Surrogate-model predictions

When Mo migration by the interstitial mechanism in AlAs (F-43m) (zinc-blende, charge +1) is calculated with estimated HSE06, the activation energy for migration is 1.66 eV.
When Sb interstitial in the +5 charge state in Y3Al5O12 (Ia-3d) (garnet) is calculated with ML-estimated r2SCAN, the migration barrier is 2.01 eV.
When As(i) carrying total charge +1 in HfSiO4 (I41/amd) (zircon-type) is calculated with ML-predicted HSE06, the long-range migration barrier is 0.53 eV.
We ran ML-predicted HSE06 on Mg on Si's site next to a vacancy of Si in α-quartz SiO2 and found that its binding energy (attraction positive) for Mg_Si(-1) + v_Si(0) → Mg_Si–v_Si(-1) is 2.79 eV.
We ran ML-estimated HSE06 on substitutional W on the B sublattice next to a H interstitial in bulk hexagonal BN and found that its complex binding energy, W_B(+1) + H_i(-1) → W_B–H_i(0) is 2.91 eV.
We ran ML-HSE06 on a nearest-neighbor pair of Si at a Ga site and Cu on the Ga site in wurtzite GaN (remark: shallow levels aren't counted) and found that its 0/-1 thermodynamic level (from VBM) is 1.35 eV.
When hafnium at an oxygen site paired with titanium replacing a hafnium atom in baddeleyite-type HfO2 is calculated with estimated HSE06, the binding energy, neutral complex from neutral partners is 1.99 eV.
We ran estimated HSE06 on the La_Zr-Sn_Zr complex in m-ZrO2 (remark: shallow levels aren't counted) and found that its -1/-3 charge-state transition energy above the VBM is 4.4 eV.
When Nb on the Al sublattice with a single Li atom replacing Al as its nearest neighbour in wurtzite AlN is calculated with ML-HSE06, the binding energy (positive if they attract) (Li_Al(-1) + Nb_Al(+2) → Li_Al–Nb_Al(+1)) is 1.45 eV.
When one K atom in an interstitial position and the Zn-on-Ga substitution on neighbouring sites in beta-Ga2O3 (C2/m) is calculated with estimated HSE06 (remark: shallow levels aren't counted), the location of ε(+2/+1) above the valence band edge is 0.38 eV.
When Se at an O site beside N at an O site in A-type La2O3 is calculated with ML-predicted HSE06, the stabilization energy of the pair in N_O(+5) + Se_O(+2) → N_O–Se_O(+7) is 0.17 eV.
When diffusing Ba interstitials [+2] in InP (zinc-blende) is calculated with estimated HSE06, the long-range migration barrier is 1.28 eV.
When the nearest-neighbour configuration of Mg at a site normally held by Al and B at a site normally held by La in rhombohedral perovskite LaAlO3 is calculated with ML-predicted HSE06 (remark: shallow levels aren't counted), the transition level for +3/+2 relative to the VBM is 0.15 eV.
When Li substituting for Si next to Sn substituting for Si in β-Si3N4 is calculated with ML-HSE06, the reaction energy gain for Li_Si(-1) + Sn_Si(0) → Li_Si–Sn_Si(-1) is 0.48 eV.
When B on Zr's site next to W on Hf's site in HfZrO4 (Pc) (an ordered alloy) is calculated with ML-estimated HSE06, the neutral complex dissociation energy is 2.92 eV.
When tungsten substituting for zinc beside selenium in place of one sulfur atom in zinc-blende ZnS is calculated with ML-predicted HSE06, the binding energy (positive if they attract) (Se_S(0) + W_Zn(+1) → Se_S–W_Zn(+1)) is 0.26 eV.
When a Si_Ga substitution next to an In vacancy in crystalline InGaZnO4, with Ga and Zn ordered in rows is calculated with ML-predicted HSE06 (remark: shallow levels aren't counted), the transition level below conduction band (+2/+1) is 2.95 eV.
We ran ML-r2SCAN on zirconium migration by the interstitial mechanism in SiGe (F-43m) (ordered zinc-blende, charge +2) and found that its migration barrier is 1.81 eV.
When a nearest-neighbor pair of an extra, interstitial H atom and interstitial Cu in θ-Al2O3 is calculated with estimated HSE06, the binding energy for E_F pinned at the valence band's top is -1.36 eV.
We ran estimated HSE06 on a phosphorus atom occupying a silicon site beside an indium atom occupying a silicon site in sinoite (Si2N2O) and found that its stabilization energy of the pair in In_Si(-1) + P_Si(+1) → In_Si–P_Si(0) is 1.05 eV.
We ran ML-HSE06 on the nearest-neighbour pair of substitutional P on the Si site and one Co atom in an interstitial position in 4H-SiC (remark: shallow levels aren't counted) and found that its distance of the +3/+2 level below the conduction band is 3.14 eV.
We ran estimated HSE06 on Se replacing an O atom beside In at a Ge site in hexagonal GeO2 (remark: shallow levels aren't counted) and found that its transition level above valence band (0/-1) is 2.77 eV.
When substitutional calcium on the gallium sublattice paired with a V_Sb vacancy in zinc-blende GaSb is calculated with ML-HSE06, the E_B (neutral) is 1.48 eV.
When Ag substituting for Si paired with Al in place of one Si atom in silicon is calculated with ML-estimated HSE06 (remark: shallow levels aren't counted), the +1/0 ionization level above the VBM is 0.11 eV.
When a complex of manganese in place of one indium atom and interstitial lithium in CuAu-type InGaAs2 (an ordered alloy) is calculated with ML-predicted HSE06, the binding energy of the neutral pair is 0.85 eV.
We ran ML-estimated r2SCAN on the interstitial In atom in the +1 charge state in ZnSe (F-43m) (zinc-blende) and found that its kinetic barrier to long-range diffusion is 1 eV.
When interstitial lithium beside lithium in place of one titanium atom in rutile TiO2 is calculated with estimated HSE06, the energy lowering upon pairing, Li_Ti(-3) + Li_i(+1) → Li_Ti–Li_i(-2) is 0.42 eV.
We ran ML-estimated HSE06 on fluorine replacing a sulfur atom beside copper substituting for tungsten in bulk 2H-WS2 and found that its complex binding energy for total charge -2 is 1.82 eV.
We ran estimated HSE06 on a single O vacancy with the Ca-on-Mg substitution as its nearest neighbour in MgO (Fm-3m) and found that its binding energy with pair and constituents neutral is 0.1 eV.
When a complex of Be in place of one Ge atom and substitutional Si on the Ge sublattice in germanium is calculated with ML-estimated HSE06, the binding energy with the Fermi level at the conduction band's bottom is -0.11 eV.
When Se on C's site next to interstitial C in diamond is calculated with ML-predicted HSE06, the complex binding energy, Se_C(0) + C_i(0) → Se_C–C_i(0) is 5.14 eV.
When a nearest-neighbor pair of a vacant oxygen site and a Ga_Zr substitution in zircon, ZrSiO4 is calculated with ML-estimated HSE06 (remark: shallow levels aren't counted), the CBM-referenced depth of ε(-2/-3) is 0.44 eV.